Machine-learning estimates, not calculations

## 3C-SiC (space group F-43m), interstitial H atom and Cl at a site normally held by C on neighbouring sites
surrogate HSE06 results
binding energy (positive if they attract) (between neutral defects): 2.45 eV

## β-Ga2O3, Re substituting for Ga as a nearest neighbour of Hf substituting for Ga
ML-HSE06 results
energy lowering upon pairing, Hf_Ga(+1) + Re_Ga(+3) → Hf_Ga–Re_Ga(+4): -1.07 eV

## wurtzite GaN (space group P63mc), Mn replacing a Ga atom next to interstitial Mn
ML-HSE06 results
binding energy (positive if they attract) (Mn_Ga(-1) + Mn_i(+2) → Mn_Ga–Mn_i(+1)): 2.15 eV

## zinc-blende GaAs (space group F-43m), Si_Ga-Fe_i pair
ML-estimated HSE06 results
binding energy (positive if they attract) (Si_Ga(+1) + Fe_i(+1) → Si_Ga–Fe_i(+2)): -0.33 eV

## polar orthorhombic HfO2, Al at a site normally held by Hf and substitutional P on the Hf site on neighbouring sites
surrogate HSE06 results
binding energy (positive if they attract) (between neutral defects): 4.18 eV

## diamond-cubic Ge (space group Fd-3m), silver in place of one germanium atom paired with tin in place of one germanium atom
surrogate HSE06 results
binding energy at E_F = the conduction band's bottom: 0.01 eV

## wurtzite AlN (space group P63mc), nearest-neighbor pair of hafnium at an aluminum site and a Ba_Al substitution
ML-HSE06 results
neutral-state association energy: 4.12 eV

## bixbyite In2O3, complex of the C_O substitutional defect and a single Cr interstitial at nearest-neighbour separation
estimated HSE06 results
energy released by the reaction C_O(+2) + Cr_i(0) → C_O–Cr_i(+2): 1.3 eV

## InGaZnO4 (space group P2/m), substitutional Ta on the In site paired with substitutional Li on the Ga site at nearest-neighbour distance, an ordered alloy
estimated HSE06 results
energy released by the reaction Li_Ga(0) + Ta_In(+2) → Li_Ga–Ta_In(+2): 0.29 eV

## wurtzite BeO, one Mg atom in place of a host Be atom paired with substitutional O on the Be site at nearest-neighbour distance
ML-predicted HSE06 results
binding energy of the complex formed via Mg_Be(0) + O_Be(-1) → Mg_Be–O_Be(-1): 1.16 eV

## B1 MgO, vacant magnesium site paired with the magnesium vacancy
ML-predicted HSE06 results
binding energy (positive if they attract) (v_Mg(0) + v_Mg(0) → v_Mg–v_Mg(0)): 1.71 eV

## monoclinic ZrO2, F_O-Ga_O complex
ML-HSE06 results
reaction energy gain for F_O(+1) + Ga_O(+3) → F_O–Ga_O(+4): -0.19 eV